Neural-network predictions for real and hypothetical materials (not calculations)

[ML-r2SCAN with HSE06 band edges] BaSnO3 [Pm-3m], Ca on Ba's site, in the growth that favours it most (remark: further charges may be stable): midgap formation energy = 0.68 eV
[an ML model of the study of a defect (r2SCAN+rVV10, against HSE06's band edges)] VS₂Cl₂ [P-1], Y_{V} (remark: further charges may be stable): defect formation energy for a midgap Fermi level, minimized over the allowed atomic chemical potentials = 1.26 eV
[an ML model of the study of a defect (r2SCAN, against HSE06's band edges)] RaSiO₃ [C2/c], Hᵢ (remark: further charges may be stable): defect formation energy for a midgap Fermi level, minimized over the allowed atomic chemical potentials = 0.99 eV
[ML-r2SCAN+rVV10 with HSE06 band edges] Rb₃GeTe₃ [C2/c], V_{Rb}, growth conditions giving the lowest defect formation energy (remark: further charges may be stable): midgap formation energy = 0.53 eV
[an ML model of the study of a defect (r2SCAN+rVV10, against HSE06's band edges, with one trapped carrier's self-interaction removed)] BaSnSeS [P2₁/c], F_{S} (remark: further charges may be stable): defect formation energy for a midgap Fermi level, minimized over the allowed atomic chemical potentials = 1.23 eV
[an ML model of the study of a defect (r2SCAN+rVV10, against HSE06's band edges, with one trapped carrier's self-interaction removed)] SrInBr₂Cl [P2₁/m], In_{Cl} (remark: further charges may be stable): defect formation energy for a midgap Fermi level, minimized over the allowed atomic chemical potentials = 1.90 eV
[ML-r2SCAN+rVV10 with HSE06 band edges] Sc2TeSe2 [Immm], F on Se's site, in the growth that favours it most (remark: further charges may be stable): midgap formation energy = 0.79 eV
[ML-r2SCAN with HSE06 band edges] SrNiF₆ [R-3m], V_{Ni}, growth conditions giving the lowest defect formation energy (remark: further charges may be stable): midgap formation energy = 6.29 eV